Properties predicted by machine learning for possibly hypothetical materials (not simulated directly).

With ML-r²SCAN+rVV10 shifted to the HSE06 gap, we obtain for I12H8VN2O3S2 (P-1, triclinic) a n(589 nm) of 2.47.
Calculations on Nb2FePt2 (C2/m, monoclinic) with ML-r2SCAN yield a transport spin polarization of 2 %.
With ML-r2SCAN, we obtain for Ca3MoO6 (R-3, rhombohedral) a negative ratio of transverse to axial strain of 0.315.
With ML-r2SCAN, we obtain for Si6ZnAs2 (Pm-3m, cubic) a mean interband ε″ (800–2500 nm) of 6.6.
Calculations on CsH5S3 (Pmma, orthorhombic) with ML-r²SCAN + spin-orbit coupling yield a spin splitting ΔEVB of 0.00 meV.
With ML-r2SCAN, we obtain for Y2HfAu6 (C2/m) a colour parameter L* of 75.2.
Calculations on C10H13NOCr (P-1, triclinic) with ML-r²SCAN+rVV10 yield an energy separation between the two lowest conduction bands of 0.01 eV.
With ML-r2SCAN, we obtain for CaRhIrSn2 (P4/nmm) an interband contribution to ε2 at 2 eV of 14.4.
Calculations on Pa2H2BrCl2F (Amm2, orthorhombic) with ML-r²SCAN+rVV10 yield an estimated band-gap energy (incl. SOC) of 0.01 eV.
Calculations on Gd2BiAl3Se9 (P-3c1, trigonal) with ML-BEEF-vdW yield a magnetic moment of 0.001 μ_B/atom.
With ML-r2SCAN, we obtain for YSb2Bi3 (C2/m, monoclinic) a ρ0 × λ of 57.5 ×10⁻¹⁶ Ω m².
With ML-r2SCAN, we obtain for Ca3Ni4Sn4 (Immm) a reflection dip wavelength λ_dip of 442 nm.
Calculations on Al2Zn2Ga2Ge (P-6m2, hexagonal) with ML-r2SCAN yield a mean interband ε″ (800–2500 nm) of 93.7.
With ML-r²SCAN+rVV10, we obtain for C3H5LiO4 (P21/c, monoclinic) (300 K) a κL at 100 nm grain size of 1.46 W/m-K.
With ML-r2SCAN, we obtain for Y2FeGaO6 (P31m, trigonal) a Js of 0.002 T.
Calculations on ZrNi6Sn6 (P6/mmm) with ML-r2SCAN yield a cell volume per atom of 16.5 Å3/atom.
Calculations on CeAsTe3 (C2/m, monoclinic) with ML-r²SCAN+rVV10 yield a lower limit of lattice thermal conductivity of 0.321 W/m-K.
Calculations on CaMnCu (P4/nmm, tetragonal) with ML-r2SCAN yield a mean interband ε″ (800–2500 nm) of 31.2.
With ML-r²SCAN shifted to the HSE06 gap, we obtain for Tl2Pa(PO4)2 (P-3, trigonal) an ideal PCE at 0.5 μm absorber thickness (direct transitions only) of 0.7 %.
Calculations on La3Au4Sn7 (C2/m, monoclinic) with ML-r2SCAN yield a smallest principal value of unscreened ħω_p of 2.33 eV.
Calculations on C18H17BrO4 (P-1, triclinic) with ML-r2SCAN yield a highest long-wavelength LO phonon frequency ωLO of 3333 cm^-1.
With ML-r2SCAN, we obtain for LaPdSb2 (P4/nmm, tetragonal) an abs. cross section per particle volume (small sphere in water, 400–700 nm) of 20.0 μm²/μm³.
Calculations on LaCo2Ga3 (P2/m, monoclinic) with ML-r2SCAN yield a negative ratio of transverse to axial strain of 0.258.
Calculations on ScFe6Ge4 (R-3m, rhombohedral) with ML-r2SCAN yield a width of the widest forbidden frequency range between phonon bands of 0 cm^-1.